{"compound": "C10H7N5O2(10-1) surface", "space_group": "Cc, monoclinic", "system": "from the bulk band edges", "method": "ML-HSE06 hybrid DFT", "ionization potential [eV]": 6.5}